Output of a DFT surrogate for real and hypothetical materials (not calculations).

At the ML-DD-r2SCANH with spin-orbit coupling level, CaZnTeS (R3m) shows a difference between the lowest direct and fundamental band gaps (E_dir − E_g) in DD-r2SCANH of 0.058 eV.
According to ML-DD-r2SCANH with spin-orbit coupling, Cs₄Rb₈S₃I₆ (P3̄1c) has a difference between the lowest direct and fundamental band gaps (E_dir − E_g) in DD-r2SCANH of 0.003 eV.
At the ML-DD-r2SCANH with spin-orbit coupling level, indium diiodide (Pnma) shows a difference between the lowest direct and fundamental band gaps (E_dir − E_g) in DD-r2SCANH of 0.065 eV.
At the ML-DD-r2SCANH with spin-orbit coupling level, Mg₃(LaO₃)(NbO₄) (Pna2₁) shows a difference between the lowest direct and fundamental band gaps (E_dir − E_g) in DD-r2SCANH of 0.033 eV.
At the ML-DD-r2SCANH level, Mo2AsPO3 (P3) shows a difference between the lowest direct and fundamental band gaps (E_dir − E_g) in DD-r2SCANH of 0.206 eV.
According to ML-DD-r2SCANH with spin-orbit coupling, HfPb₃O₈ (Immm) has a difference between the lowest direct and fundamental band gaps (E_dir − E_g) in DD-r2SCANH of 0.002 eV.
At the ML-DD-r2SCANH with spin-orbit coupling level, HgCd₂AsI₃ (Pmm2) shows a difference between the lowest direct and fundamental band gaps (E_dir − E_g) in DD-r2SCANH of 0.000 eV.
At the ML-DD-r2SCANH with spin-orbit coupling level, AgScTeS (P3m1) shows a difference between the lowest direct and fundamental band gaps (E_dir − E_g) in DD-r2SCANH of 0.607 eV.
At the ML-DD-r2SCANH with spin-orbit coupling level, KInAgTeAs (Pc) shows a difference between the lowest direct and fundamental band gaps (E_dir − E_g) in DD-r2SCANH of 0.002 eV.
According to ML-DD-r2SCANH with spin-orbit coupling, La₂CdPtO₆ (P3) has a difference between the lowest direct and fundamental band gaps (E_dir − E_g) in DD-r2SCANH of 0.071 eV.
At the ML-DD-r2SCANH with spin-orbit coupling level, Ba₇Cl₂F₁₂ (P6̄) shows a difference between the lowest direct and fundamental band gaps (E_dir − E_g) in DD-r2SCANH of 0.005 eV.
At the ML-DD-r2SCANH with spin-orbit coupling level, MgBe₃In₈Ge₄O₂₄ (Cmm2) shows a difference between the lowest direct and fundamental band gaps (E_dir − E_g) in DD-r2SCANH of 0.009 eV.
According to ML-DD-r2SCANH with spin-orbit coupling, Sr6P3Sb (R-3c) has a difference between the lowest direct and fundamental band gaps (E_dir − E_g) in DD-r2SCANH of 0.005 eV.
According to ML-DD-r2SCANH with spin-orbit coupling, LiCa3PrSr3SeS7 (Cm) (remark: 4f levels left out) has a difference between the lowest direct and fundamental band gaps (E_dir − E_g) in DD-r2SCANH of 0.137 eV.
According to ML-DD-r2SCANH with spin-orbit coupling, Ca₃ZnO₄ (Pm3̄m) has a difference between the lowest direct and fundamental band gaps (E_dir − E_g) in DD-r2SCANH of 0.307 eV.
At the ML-DD-r2SCANH level, K₄Pr₂Se₃S₄ (P2) (remark: 4f levels left out) shows a difference between the lowest direct and fundamental band gaps (E_dir − E_g) in DD-r2SCANH of 0.371 eV.
According to ML-DD-r2SCANH with spin-orbit coupling, PrAu₃Se₆ (P3₁21) (remark: 4f levels left out) has a difference between the lowest direct and fundamental band gaps (E_dir − E_g) in DD-r2SCANH of 0.210 eV.
At the ML-DD-r2SCANH level, Nd₃Sb₅O₁₂ (I4̄3m) (remark: 4f levels left out) shows a difference between the lowest direct and fundamental band gaps (E_dir − E_g) in DD-r2SCANH of 0.010 eV.
At the ML-DD-r2SCANH with spin-orbit coupling level, Si₃As₂S₉ (I4̄3m) shows a difference between the lowest direct and fundamental band gaps (E_dir − E_g) in DD-r2SCANH of 0.045 eV.
At the ML-DD-r2SCANH with spin-orbit coupling level, KTlRe₂O₈ (P1̄) shows a difference between the lowest direct and fundamental band gaps (E_dir − E_g) in DD-r2SCANH of 0.055 eV.
At the ML-DD-r2SCANH with spin-orbit coupling level, Sr₃Ge₂O₇ (Cmcm) shows a difference between the lowest direct and fundamental band gaps (E_dir − E_g) in DD-r2SCANH of 0.219 eV.
At the ML-DD-r2SCANH with spin-orbit coupling level, Ra₂Zr₃Al₆Si₂Se₁₅ (R3) shows a difference between the lowest direct and fundamental band gaps (E_dir − E_g) in DD-r2SCANH of 0.053 eV.
At the ML-DD-r2SCANH with spin-orbit coupling level, BaMgSiTe4 (C2) shows a difference between the lowest direct and fundamental band gaps (E_dir − E_g) in DD-r2SCANH of 0.171 eV.
According to ML-DD-r2SCANH with spin-orbit coupling, CdAsP (I2₁2₁2₁) has a difference between the lowest direct and fundamental band gaps (E_dir − E_g) in DD-r2SCANH of 0.585 eV.